formula & symmetry & theory & result \\
\hline
FeHfSi(101) slab & Pnma & an ML model of the study of adsorption in HSE06+D4 (starting from r²SCAN's structures) & adsorption energy of S by HSE06+D4 -3.4 eV \\
Nb$_2$Pu$_2$NaO$_6$(001) slab & P4/mmm & ML-RPBE & adsorption energy of O by RPBE 0.1 eV \\